Estimated by a model fitted to DFT

Formula	Case	Functional	Binding energy (neutral pair from neutral constituents, energy cost of separating the pair) [eV]
baddeleyite-type hafnium oxide	substitutional silicon on the oxygen site paired with substitutional indium on the hafnium site (Si(O)–In(Hf))	ML-hybrid DFT (HSE06)	3.24